Estimates, from a fitted model

# ML-estimated band gap [eV]; ML-estimated bulk modulus B [GPa]
Tl2BiGaTe4 is 0.48 24.5
Ga2NiO6Ru is 1.41 197
Rb0.3Na1.7TeO4 is 3.34 53
BiKTe2 is 0.58 28.4
CdAg4Sn8Se9S10 is 1.30 47.0
Li0.06Na2.94BN2 is 2.88 48.3
As2B3KS10 is 2.75 16.0
Cd3S4SeZn2 (I-4m2) is 2.57 64